Surrogate-model predictions

With ML-r2SCAN+rVV10 shifted to the HSE06 gap, we obtain for BaHgSnTe$_4$ (space group #40) an energy at which direct absorption first reaches 1 per micrometre of 1.74 eV. With ML-r2SCAN shifted to the HSE06 gap, we obtain for K$_2$Bi$_2$Co$_2$O$_7$ (space group #164) an energy at which direct absorption first reaches 1 per micrometre of 3.47 eV. With ML-r2SCAN+rVV10 shifted to the HSE06 gap, we obtain for RbBiZnTe$_3$ (space group #63) an energy at which direct absorption first reaches 1 per micrometre of 1.23 eV. Calculations on Ge$_{13}$F$_{14}$N$_4$O$_4$ (space group #2) with ML-r2SCAN+rVV10 shifted to the HSE06 gap yield an energy at which direct absorption first reaches 1 per micrometre of 3.91 eV. Calculations on Zr$_3$Np$_2$P$_6$O$_{22}$F$_{10}$ (space group #12) with ML-r2SCAN+rVV10 shifted to the HSE06 gap yield an energy at which direct absorption first reaches 1 per micrometre of 3.17 eV. Calculations on C$_3$H$_{11}$AlO$_7$V$_2$Zn (space group #2) with ML-r2SCAN+rVV10 shifted to the HSE06 gap yield an energy at which direct absorption first reaches 1 per micrometre of 4.87 eV. Calculations on Yb$_2$Zn(SO$_4$)$_2$(TeO$_3$)$_2$ (space group #2) with ML-r2SCAN+U shifted to the HSE06 gap yield an energy at which direct absorption first reaches 1 per micrometre of 4.43 eV. With ML-r2SCAN+rVV10 shifted to the HSE06 gap, we obtain for Ba$_4$SbPCl$_2$ (space group #10) an energy at which direct absorption first reaches 1 per micrometre of 1.45 eV. With ML-r2SCAN shifted to the HSE06 gap, we obtain for melilite-type Ba$_2$ZnGe$_2$OS$_6$ an energy at which direct absorption first reaches 1 per micrometre of 3.63 eV. With ML-r2SCAN+U shifted to the HSE06 gap, we obtain for RbCr2In4NiO14 (space group C2) an energy at which direct absorption first reaches 1 per micrometre of 2.18 eV. With ML-r2SCAN+rVV10 shifted to the HSE06 gap, we obtain for ordered Cs$_{0.75}$K$_{0.25}$S (space group #71) an energy at which direct absorption first reaches 1 per micrometre of 3.14 eV. With ML-r2SCAN+rVV10 shifted to the HSE06 gap, we obtain for C7K5Br2NO2 (space group P-1) an energy at which direct absorption first reaches 1 per micrometre of 4.21 eV.